Machine-learning estimates, not calculations

Pnnm FeAs2(101) on I4/mcm Ba3TiS5(001); surrogate r2SCAN+rVV10; work of separation: 0.92 J/m²
cubic TiW(110) [bcc (110)]/cubic YIr₂(110) junction; surrogate r2SCAN+rVV10; work of separation: 4.96 J/m²
hexagonal Pt₂Ge(112̄1)/cubic MgPd(110) junction; surrogate r2SCAN+rVV10; work of separation: 2.77 J/m²
P21/c MoO2(10-1) on Fm-3m Co(111); surrogate r2SCAN+rVV10; work of separation: 2.09 J/m²